Task: estimate the ML-HSE06 result for InTi7Si8O28 in C2.
Answer: electronic dielectric constant 3.50

Q: What does ML-r²SCAN+rVV10 give for F-43m InAs(110) on Pm-3m KMnF3(110), fit 2 (remark: this method failed a lab check)?
A: The interface separation energy is 0.72 J/m².

Q: What does ML-r²SCAN+rVV10 give for amorphous hafnium silicon aluminum oxynitride (Hf₀.₅₆Si₀.₂₇Al₀.₁₇O₁.₃₉₃N₀.₃₄₈) (remark: a learned potential made the glass)?
A: The density (d) is 6.90 g/cm^3.

Q: What does ML-r²SCAN+rVV10 give for amorphous Zn46Sb43Ga11 oxide (remark: a learned potential made the glass)?
A: The per-atom formation energy is -1.63 eV atom⁻¹.

Q: What does ML-r²SCAN give for hexagonal Mg₃ScGa₃Si₂ (magnesium scandium gallium silicide) in No. 194?
A: The plasma frequency is 4.35 eV.

Task: estimate the ML-r²SCAN result for orthorhombic SrCaB₈O₁₄ in No. 31.
Answer: shear modulus 97 GPa

Q: What does ML-r²SCAN give for monoclinic InW(AsO₄)₃ in No. 14?
A: The bulk modulus is 43.2 GPa.

Task: estimate the ML model of the study of adsorption in HSE06+D4 (starting from r²SCAN's structures) result for the (001) surface of SrTiO3 in Pnma.
Answer: ΔE_ads(OH) at the HSE06-D4 level 1.32 eV

Q: What does ML-r²SCAN+rVV10 give for a-La₀.₆₁Al₀.₁₈Ti₀.₁₁Nb₀.₁Ox (remark: a learned potential made the glass)?
A: The Young's modulus (Y) is 88 GPa.

Task: estimate the ML-r²SCAN result for the (10-1) surface of SrLaCa4 in P2/c.
Answer: work function 2.72 eV

Q: What does ML-r²SCAN give for monoclinic Mg₅Nb₅O₁₄ (magnesium niobium oxide) in No. 10?
A: The enthalpy of formation is -2.81 eV atom⁻¹.

Task: estimate the ML-r²SCAN result for tetragonal LuBi₂O₄Br in No. 123.
Answer: ε(0) 23.6